Predictions of a model fitted to DFT for known or invented materials (not simulated directly):

- Y4SiTe3 (Pm-3m): ML-DFT-r2SCAN visible transmittance T_vis at a film thickness of 10 nm 50.2 %
- Ba3Sr9Zr2AlAu10 (I4/mmm): ML-DFT-r2SCAN visible transmittance T_vis at a film thickness of 10 nm 44.6 %
- Sc3Cr3MoIr7 (Pna2_1): ML-DFT-r2SCAN visible transmittance T_vis at a film thickness of 10 nm 15.1 %
- Ti2NiPdCu2As2 (Cm): ML-DFT-r2SCAN visible transmittance T_vis at a film thickness of 10 nm 22.6 %
- CaSc2Pt3 (P4/mmm): ML-DFT-r2SCAN visible transmittance T_vis at a film thickness of 10 nm 46.9 %
- Ra3Ag8As4P4 (Pmc21): ML-r2SCAN+rVV10 visible transmittance T_vis at a film thickness of 10 nm 38.4 %
- MgAg2Ga4 (Imm2): ML-DFT-r2SCAN visible transmittance T_vis at a film thickness of 10 nm 14.8 %
- Ca2Pd6AlSi (R-3m): ML-DFT-r2SCAN visible transmittance T_vis at a film thickness of 10 nm 26.5 %
- La2Mg18Sc3Sn4Ru4 (P1): ML-DFT-r2SCAN visible transmittance T_vis at a film thickness of 10 nm 22.7 %
- MgNiRhGe (F-43m): ML-DFT-r2SCAN visible transmittance T_vis at a film thickness of 10 nm 36.2 %
- Ba8Sr2Mg (C2/m): ML-DFT-r2SCAN visible transmittance T_vis at a film thickness of 10 nm 51.5 %
- Y3Ag4SnSe8 (R-3m): ML-DFT-r2SCAN visible transmittance T_vis at a film thickness of 10 nm 58.4 %